Rough figures, taken from calculations and perturbed at random

[approximate HSE06] AlN, Br_i(+1), wurtzite (remark: In r2SCAN another form that isn't compact lies up to 0.2 eV below the one that the barrier counts from): migration energy (in all three dimensions) = 1.56 eV